A fitted model's guesses (not first-principles results):

Calculations on triclinic Fr4Y3TiAl3Se13 [P-1, no. 2] with ML-DFT (r2SCAN) yield a mean lattice thermal conductivity with one isotope of each element at 300 K by the Boltzmann equation in r2SCAN of 0.47 W/(m K).
Calculations on diamond(001) with a Pd2Ge overlayer with ML-DFT (r2SCAN) yield an interface energy of 4.74 J/m².
Calculations on monoclinic LaMg3AgAs2Rh3 [C2/m, no. 12] with ML-DFT (r2SCAN) yield an energy of formation of -0.68 eV per atom.
Calculations on amorphous Si66Ba34 oxynitride with 33% N with ML-r2SCAN+rVV10 (remark: a learned potential made the glass) yield a formation energy of -2.48 eV/atom.
With ML-HSE06+SOC, we obtain for an Al0.9375Ga0.0625As0.3125Sb0.6875/InAs heterostructure, strained to GaSb (001) (remark: this method failed a lab check) a hole barrier from the first layer into the second of 0.12 eV.
With ML-DFT (r2SCAN), we obtain for a-Ga0.86Ti0.14O1.57 (remark: a learned potential made the glass) a formation energy of -2.37 eV/atom.
With ML-DFT (r2SCAN), we obtain for the (0001) facet of rhombohedral NaBeAsO4 [R3, no. 146] a surface energy of 0.64 J/m².
With ML-r2SCAN+rVV10, we obtain for the (100) facet of cubic CdPd2 [Pm-3m, no. 221] a surface energy of 1.68 J/m².
Calculations on the (111) surface of TiYCo2 [P4/mmm] with ML-DFT-PBEsol yield a work function of 3.48 eV.
Calculations on a Ti substitutional on Al (Ti_Al) in hexagonal AlN [P6_3mc, no. 186] (Δμ at the growth limit of lowest defect ΔHf) with ML-r2SCAN with HSE06 band edges (remark: further charges may be stable) yield a formation energy with Fermi level in mid gap of 1.07 eV.
Calculations on a Ge1−xSnx (x = 0.09375)/Si heterostructure, strained to Si0.875Sn0.125 (110) with ML-HSE06+SOC (remark: this method failed a lab check) yield a hole barrier from the first layer into the second of 0.97 eV.
Calculations on O migration by the vacancy mechanism in LuGaO3 [I4/m] (charge: -2, path: the easiest) with ML-HSE06 on a learned potential's paths yield a migration barrier of 0.83 eV.